{"formula": "film of MoRh3 on Ga2AsSb (001)", "xc": "ML-r2SCAN with HSE06 band edges", "remark": "this method failed a lab check", "n-SBH [eV]": 0.2}
{"formula": "amorphous La67Si33 oxynitride with 10% N", "xc": "an ML model of a learned potential", "mass density ρ_m [g/cm3]": 5.3}
{"formula": "BeFeZrP3O12", "sg": "R3c", "xc": "ML-HSE06", "electronic contribution to the dielectric constant": 2.9}
{"formula": "SrPdGe3", "sg": "I4mm", "xc": "ML-r²SCAN", "bulk resistivity at room temperature [micro-ohm cm]": 22}
{"formula": "RhV3Nb2", "sg": "P63/mmc", "xc": "ML-r²SCAN", "plasma frequency [eV]": 3.2}
{"formula": "ZrNiPt2", "sg": "I4/mmm", "xc": "ML-r²SCAN", "bulk modulus [GPa]": 219}
{"formula": "amorphous As21Ge25Te54", "xc": "ML-r2SCAN+rVV10", "remark": "a learned potential made the glass", "E [GPa]": 22}
{"formula": "IrMo3B3 (131)", "sg": "Cmcm", "xc": "ML-r²SCAN", "specific surface energy [J/m2]": 2.7}
{"formula": "TaMnCo2Sb2", "sg": "I-42d", "case": "neutral Mn vacancy, Mn-rich", "xc": "ML-r2SCAN+rVV10", "energy of formation [eV]": 1.6}
{"formula": "CdMg3Se4", "sg": "P-43m", "case": "point defect H_i, at the defect's most favorable μ limit", "xc": "ML-r2SCAN+rVV10 with HSE06 band edges", "remark": "further charges may be stable", "formation energy ΔE_f with the Fermi level at the center of the bandgap [eV]": 1.8}
{"formula": "AlCoLa3 (001)", "sg": "C2/m", "xc": "ML-r²SCAN", "specific surface energy [J/m2]": 0.7}
{"formula": "Sn6CuCr2Ti2S8", "sg": "R3m", "xc": "ML-r²SCAN", "E_f [eV/atom]": -0.7}